# Properties predicted by machine learning for possibly hypothetical materials (not first-principles results)

With ML-r2SCAN with HSE06 band edges, we obtain for Mg on Y's site in Y2O3 (space group Pnma) (remark: further charges may be stable) a (0/−) CTL above the VBM of 0.88 eV. Calculations on a Se antisite on the B site in tetragonal AgBSe2 (space group I-42d, No. 122) with ML-r2SCAN with HSE06 band edges (remark: further charges may be stable) yield a (0/−) CTL above the VBM of 0.90 eV. With ML-r2SCAN with HSE06 band edges, we obtain for a vacant Ag site in orthorhombic ordered AgSi0.5Ge0.5S2 (space group Pmn2_1, No. 31) (remark: further charges may be stable) a (0/−) CTL above the VBM of 0.11 eV. Calculations on Li substituting for Zn in orthorhombic Zn2VN3 (space group Cmc2_1, No. 36) with ML-HSE06 (remark: further charges may be stable) yield a (0/−) CTL above the VBM of 0.10 eV.